Estimates from a network trained on simulations for possibly hypothetical materials.

ML-r2SCAN meta-GGA run on tetragonal Ti2Hf2Sc (space group P4/mbm) finished: cohesive energy with spin-orbit coupling = 4.96 eV/atom
ML-r2SCAN meta-GGA run on orthorhombic ZnPtGaSr2 (space group Pnnn) finished: cohesive energy with spin-orbit coupling = 3.21 eV/atom
ML-r2SCAN meta-GGA run on Sc4TaZn4Sn2SbO2 (space group P1) finished: cohesive energy with spin-orbit coupling = 4.26 eV/atom
ML-r2SCAN meta-GGA run on orthorhombic Ga5AuZnSr (space group Imm2) finished: cohesive energy with spin-orbit coupling = 2.88 eV/atom
ML-r2SCAN+rVV10 run on monoclinic SrAsS2I (space group C2/m) finished: cohesive energy with spin-orbit coupling = 3.57 eV/atom
ML-r2SCAN meta-GGA run on orthorhombic CoMg2B2 (space group Pbam) finished: cohesive energy with spin-orbit coupling = 4.20 eV/atom
ML-r2SCAN meta-GGA run on orthorhombic Sc2Te2S9 (space group Fdd2) finished: cohesive energy with spin-orbit coupling = 3.65 eV/atom
ML-r2SCAN+rVV10 run on monoclinic Cd4Be3MgSe8 (space group P2_1) finished: cohesive energy with spin-orbit coupling = 3.33 eV/atom
ML-r2SCAN meta-GGA run on LaPd2As2 (space group I4/mmm) finished: cohesive energy with spin-orbit coupling = 4.55 eV/atom
ML-r2SCAN meta-GGA run on monoclinic PdGa4O7 (space group C2/m) finished: cohesive energy with spin-orbit coupling = 4.65 eV/atom
ML-r2SCAN meta-GGA run on monoclinic W12BeZn11O48 (space group C2) finished: cohesive energy with spin-orbit coupling = 5.61 eV/atom
ML-r2SCAN meta-GGA run on orthorhombic Ir6MgY5 (space group Immm) finished: cohesive energy with spin-orbit coupling = 5.79 eV/atom
ML-r2SCAN meta-GGA run on tetragonal Hf2N2Ag (space group P4/mbm) finished: cohesive energy with spin-orbit coupling = 6.24 eV/atom
ML-r2SCAN+rVV10 run on triclinic Al4NaKCs2Cl16 (space group P1) finished: cohesive energy with spin-orbit coupling = 3.71 eV/atom
ML-r2SCAN meta-GGA run on Ba2Au3InGe4 (space group P-4m2) finished: cohesive energy with spin-orbit coupling = 3.76 eV/atom
ML-r2SCAN meta-GGA run on Ni6Pd2N (space group Fm-3m) finished: cohesive energy with spin-orbit coupling = 4.46 eV/atom
ML-r2SCAN meta-GGA run on monoclinic Be3Na4O5 (space group C2/c) finished: cohesive energy with spin-orbit coupling = 4.74 eV/atom
ML-r2SCAN meta-GGA run on orthorhombic BiTi4C (space group Cmmm) finished: cohesive energy with spin-orbit coupling = 5.09 eV/atom
ML-r2SCAN meta-GGA run on rhombohedral TiBa3AgO6 (space group R-3c) finished: cohesive energy with spin-orbit coupling = 5.43 eV/atom
ML-r2SCAN meta-GGA run on monoclinic Pt2RuLa8 (space group C2/m) finished: cohesive energy with spin-orbit coupling = 4.82 eV/atom
ML-r2SCAN meta-GGA run on Ba3CoPAuO9 (space group P1) finished: cohesive energy with spin-orbit coupling = 5.04 eV/atom
ML-r2SCAN+rVV10 run on tetragonal Bi2RhLa (space group P4/nmm) finished: cohesive energy with spin-orbit coupling = 4.18 eV/atom
ML-r2SCAN+rVV10 run on triclinic Rb3Te5 (space group P-1) finished: cohesive energy with spin-orbit coupling = 2.47 eV/atom
ML-r2SCAN meta-GGA run on orthorhombic InSnSc4O (space group Cmcm) finished: cohesive energy with spin-orbit coupling = 4.79 eV/atom